an ML model of the study of adsorption in HSE06 (starting from r2SCAN's structures) gives the (10-14) surface of Sr3Nb2As5Rh (space group P63/mmc) a S adsorption energy (HSE06) of -1.9 eV.

ML-r²SCAN predicts that tetragonal K2Na4Cu2O5 (space group P4_2/mnm) (remark: without LO-TO splitting) has a highest phonon wavenumber at q = 0 (without LO–TO splitting) of 607 cm^-1.

ML-r²SCAN gives a-HfO2 covered by CoSb (remark: a learned potential made the glass; this method failed a lab check) an effective gate work function φm,eff of 4.8 eV.

ML-r2SCANh gives orthorhombic K4Li3Tl2Ga3F18 (space group Immm) a high-frequency dielectric constant ε∞ of 2.3.

ML-r²SCAN predicts that monoclinic Ta4NbTc3Os32 (space group C2/m) has a room-temperature resistivity of 23 μΩ cm.

ML-r²SCAN gives amorphous SiO2/HfO2 with an oxide layer of 75% Ti and 25% La (remark: a learned potential made the glass; this method failed a lab check; the HfO2 is largely crystalline) a gate threshold voltage shift of -0.22 V.

ML-HSE06 predicts that a substitutional Mo impurity at the vanadium site in monoclinic V2O5 (vanadia) (space group Cc) (remark: further charges may be stable) has a (+/0) CTL above the VBM of 2.6 eV.

ML-r2SCAN+rVV10 gives orthorhombic Co2Si(001) deposited on γ-Bi2MoO6(110) (remark: this method failed a lab check) a work per unit area to separate the interface into two free surfaces of 1.4 J m-2.

ML-r²SCAN gives rhombohedral Hf2ZrV9 (space group R-3m) a Drude plasma frequency of 2.2 eV.

ML-r²SCAN gives orthorhombic Ca2NiRuSn4 (space group Amm2) a G of 38 GPa.

ML-r2SCAN+rVV10 predicts that amorphous Sb47Ge7Se46 (remark: a learned potential made the glass) has a ΔE_form of -0.1 eV atom⁻¹.

ML-r2SCAN+rVV10 gives orthorhombic Mg2AuSbO6 (space group Cccm) a heat of formation of -1.8 eV atom⁻¹.